Surrogate-model predictions

α-Al₂O₃ [No. 167], Li-Ge pair (Liᵢ–Ge_Al) by ML-predicted HSE06 hybrid DFT → binding energy E_b (energy cost of separating the pair) for Ge_Al⁺ + Liᵢ⁺ ⇌ (Ge_Al–Liᵢ)²⁺ -0.38 eV